Machine-learning estimates, not calculations

Pm-3m CoAl(111) on Fm-3m RbF(100) by estimated r2SCAN+rVV10 (remark: this method failed a lab check: work of separation) -> work of separation 0.54 J m⁻²